BaCu(SeO₃)₂ in P2₁/c, #14
functional: ML-HSE
predicted band gap: 3.79 eV

orthorhombic perovskite-structured SrSnO₃(001)–Nb(110) interface
functional: ML-r2SCAN+rVV10 with HSE06 band edges
electron injection barrier: -0.23 eV

MgSiP₃ in P3m1, #156, temperature: 300
functional: ML-r2SCAN+rVV10
directionally averaged lattice thermal conductivity κl at 300 K for a monoisotopic composition (Peierls–Boltzmann equation, r2SCAN): 11.3 W/mK

Bi3TeSe2 in Cmcm, (100) surface
functional: ML-r2SCAN+rVV10
work function φ: 4.19 eV

Y₃WC₃ in Cmcm, #63, (010) facet
functional: ML-r²SCAN
work function φ: 2.81 eV

BaSi5CF18 in Cmcm
functional: ML-r²SCAN
effective mass of electrons: 0.73 m₀

Y₂O₃ (yttrium sesquioxide) in P2₁/m, #11, (103) facet
functional: ML-r2SCAN+rVV10
surface energy σ: 1.21 J/m^2

a-Ge–Si–S (39 at.% Ge, 13 at.% Si and 48 at.% S)
functional: ML-HSE
remark: a learned potential made the glass
predicted band gap (tail states excluded): 2.12 eV

Ag₃Sn/CdSe(0001) Schottky junction
functional: ML-r²SCAN
interface energy per unit area: 0.40 J/m^2

Mn₅ON₄ in Immm, #71
functional: ML-HSE
predicted band gap: 0.00 eV

GaAs with an a-Ti₀.₆Zr₀.₄O₂ overlayer
functional: ML-r2SCAN with hybrid band edges
remark: a learned potential made the glass; this method failed a lab check
conduction band offset (CBO, Ti₀.₆Zr₀.₄O₂ relative to GaAs): 0.82 eV

Ga₄PdO₇ in P3₁, #144, Hᵢ defect, Δμ at the growth limit of lowest defect ΔHf
functional: ML-r2SCAN with HSE06 band edges
remark: further charges may be stable
formation energy with the Fermi level at midgap: 0.81 eV

SrB₄N₅H in Pnma, #62
functional: ML-HSE
predicted band gap: 4.31 eV

a-Si–Sb–Te–S (9 at.% Si, 16 at.% Sb, 9 at.% Te and 66 at.% S)
functional: ML-r2SCAN+D3
remark: a learned potential made the glass
predicted band gap (tail states excluded): 1.58 eV

monolayer GaSe on Ti2CCl2
functional: ML-r2SCAN+rVV10
Wad (unrelaxed): 0.23 J/m^2

a-W–B–Te–S (8 at.% W, 11 at.% B, 25 at.% Te and 56 at.% S)
functional: ML-r2SCAN+rVV10
remark: a learned potential made the glass
elastic modulus: 18.8 GPa